crystal, symmetry, case, method, remark, result
(100)-oriented MgAl₂GeN₄ surface, No. 31, -, ML-DFT-r2SCAN, -, E_vac − E_VBM 5.2 eV
TaPuO₆, No. 87, -, ML-DFT-r2SCAN, -, ΔH_f -2.7 eV atom⁻¹
V3NiP2, Pm, (001) surface, ML-DFT-r2SCAN, -, specific surface energy 2.2 J/m²
(2-10)-oriented S₃MoO₁₂ surface, No. 2, -, ML-r2SCAN+U+rVV10, -, E_vac − E_VBM 9.0 eV
amorphous Al₂O₃-Ga₂O₃-HfO₂ (molar ratio 54.1:26.1:19.8), -, -, ML-DFT-r2SCAN, a learned potential made the glass, zero-frequency dielectric constant 11
(100)-oriented BaInMo₆Pt₃Rh₁₆ surface, No. 215, -, ML-DFT-r2SCAN, -, specific surface energy 1.8 J/m²
(21-31)-oriented Y₆SnSb₂ surface, No. 189, -, ML-DFT-r2SCAN, -, E_vac − E_F 3.3 eV
K3BiSe4, Pnma, -, ML-GW (G0W0@r2SCAN), -, estimated energy band gap 2.4 eV
(13-1)-oriented SrMgSi₂O₆ surface, No. 15, -, ML-r2SCAN+rVV10, -, specific surface energy 1.3 J/m²
LaLuO₃/Ba₀.₅Pb₀.₅SnO₃ interface grown on SrTiO₃(001), -, -, an ML model of a dielectric-dependent hybrid+SOC, this method failed a lab check, valence band offset (LaLuO₃ relative to Ba₀.₅Pb₀.₅SnO₃) 0.5 eV
I-42d SiO₂ (110) deposited on C2/c Nb₂O₅ (100), -, -, ML-r2SCAN+rVV10, this method failed a lab check, work of separation 2.3 J/m²
Fm-3m RbBr (110)/C2/c Nb₂O₅ (100) heterojunction, -, -, ML-r2SCAN+rVV10 with HSE06 band edges, -, valence band offset (RbBr relative to Nb₂O₅) 1.2 eV